A dilute Co dopant in bcc elemental tantalum was studied in ML-r²SCAN, where its enthalpy of dissolution of the solute from its elemental form equals 0.3 eV. A Cu dopant on a Ge site in Sr<sub>2</sub>GeSe<sub>2</sub>S<sub>2</sub> (Ama2) was studied in ML-r²SCAN+rVV10 with HSE06 band edges (remark: further charges may be stable), where its (0/-) CTL above the VBM equals 1.3 eV.